# Machine-learning estimates for known or invented materials (not calculations)

| Crystal | Symmetry | Method | Refractive index at long wavelengths |
|---|---|---|---|
| ZnAs | Pbca | ML-r²SCAN shifted to the HSE06 gap | 3.8 |
| Sc2Ga4O9 | P-3c1 | ML-r²SCAN shifted to the HSE06 gap | 2.0 |